Estimates for ideal, clean interfaces

formula	theory	remark	work of separation [J/m²]
P63/mmc WSe2(0001) on a F-43m ZnSe(110) substrate	ML-estimated r2SCAN+rVV10	-	0.3
Pmmn RuB2(001) on P6/mmm LaCu2(10-10)	ML-estimated r2SCAN+rVV10	-	3.5
Fm-3m Cu(110) on a Fm-3m SrCl2(111) substrate	ML-estimated r2SCAN+rVV10	this method failed a lab check: work of separation	0.5
P21/m ZrTe3(10-1) on a Pn-3m SiC2N4(110) substrate	ML-estimated r2SCAN+rVV10	this method failed a lab check: work of separation	0.3
interface between Al(111) and V-terminated V3Si(001) (A15 structure)	ML-estimated r2SCAN+rVV10	this method has passed no lab check, and failed one on pairs that react	3.3
Fd-3m ZnGa2O4(110) on Fm-3m Li2S(110)	ML-estimated r2SCAN+rVV10	-	1.4
P213 RuGe(100) on an I-42m Ag2BaGeS4(001) substrate	ML-estimated r2SCAN+rVV10	-	1.3
P63/mmc Ti2InN(0001) on a Cmcm SrSn(111) substrate	ML-estimated r2SCAN+rVV10	-	2.4
Pm-3m BaMoO3(100) on a P63/mmc Ti(0001) substrate	ML-estimated r2SCAN+rVV10	-	4.1
Fd-3m Gd2Ti2O7(110) on a F-43m InP(110) substrate	ML-estimated r2SCAN+rVV10	-	0.6
Pm-3m CoGa(110) on a Pnma SrHfO3(001) substrate	ML-estimated r2SCAN+rVV10	this method failed a lab check: work of separation	1.3
P-62m Pd2Si(0001) on a Pbam Y4C5(010) substrate	ML-estimated r2SCAN+rVV10	-	3
Fm-3m Ca(100) on a R-3m RbNdS2(10-14) substrate	ML-estimated r2SCAN+rVV10	this method failed a lab check: work of separation	0.7
P4/nmm Bi2OS2(001) on a Fm-3m KI(100) substrate	ML-estimated r2SCAN+rVV10	-	0.2
P-3m1 ZrTe2(0001) on a P4/nmm InBi(001) substrate	ML-estimated r2SCAN+rVV10	-	0.3
Fm-3m Rh(111) on a Pnma Cr3C2(001) substrate	ML-estimated r2SCAN+rVV10	-	5.3